Machine-learning estimates (not first-principles results):

We ran ML-DD-RSH-CAM on an O vacancy defect (Vac_O) in monoclinic Ba4Ca2Si2SnO12 (P21/c, #14) (remark: further charges may be stable) and found that its transition level above valence band (0/-1) is 6.60 eV.

We ran ML-r2SCAN on a dilute Y solute in Au (Fm-3m) and found that its heat of solution from its element is -2.72 eV.

When orthorhombic KLi2FeO3 (Cmcm, #63) is calculated with ML-r2SCAN, the static dielectric constant is 10.2.

When cubic MgZn21Hg3As6O40 (P-43m, #215) (T/K = 300) is calculated with ML-r2SCAN, the isotopically pure lattice thermal conductivity is 2.95 W/(m K).

When CuZn(110) on LaOBr(001) (matlockite structure) is calculated with ML-r2SCAN+rVV10 with HSE06 band edges, the electron barrier is 1.93 eV.

We ran ML-r2SCAN+rVV10 on rhombohedral Ge3PoS8 (R-3m, #166) and found that its formation energy is -0.26 eV per atom.

We ran ML-r2SCAN on a neutral Sc vacancy in Sc2RhC6 (I4/m) (Sc-rich) and found that its formation energy is 4.38 eV.

When amorphous Ge13Si15As10S62 is calculated with ML-HSE06 (remark: a learned potential made the glass), the estimated gap without tail states is 3.07 eV.

When orthorhombic Lu7Pd6 (Pmm2, #25) is calculated with ML-r2SCAN+rVV10, the plasma frequency is 3.09 eV.

We ran ML-r2SCAN on monoclinic Ba4Sr2Ca3O9 (P21, #4) (remark: without LO-TO splitting) and found that its highest zone-center phonon frequency is 513 cm⁻¹.

We ran ML-r2SCAN on Mn3CoGe2 (P-6m2) and found that its estimated band gap is 0.00 eV.

We ran ML-r2SCAN on non-crystalline silicon scandium oxynitride (Sc/(Si+Sc) = 0.48, N/(N+O) = 0.19) (remark: a learned potential made the glass) and found that its estimated gap with tail states is 3.39 eV.

We ran ML-r2SCAN+rVV10 on Ni(001) on B-ended W2B(001) (CuAl2 structure) (remark: this method failed a lab check) and found that its work of separation is 4.94 J/m².

We ran ML-r2SCAN+rVV10 on a (100) slab of monoclinic Ni2PdTe3 (P21/m, #11) and found that its surface energy is 0.24 J/m².

We ran ML-r2SCAN+rVV10 on In23SnSiBi23 (Pm) and found that its shear modulus is 14.6 GPa.

When non-crystalline Si0.43La0.36Ba0.21O1.61 is calculated with ML-r2SCAN+rVV10 (remark: a learned potential made the glass), the density is 4.74 g/cm³.